Surrogate-model predictions

formula  symmetry  system  theory  remark  result
monoclinic HfO2  P21/c  complex of substitutional Ba on the Hf sublattice and a C atom at an interstitial site  ML-predicted HSE06  shallow levels aren't counted  thermodynamic charge transition level (-2/-3) from the valence band 4.2 eV
wurtzite GaN  -  first-neighbour pair formed by one Nb atom in place of a host Ga atom and C at a site normally held by N  estimated HSE06  -  binding energy (attraction positive) for C_N(-1) + Nb_Ga(+2) → C_N–Nb_Ga(+1) 1.5 eV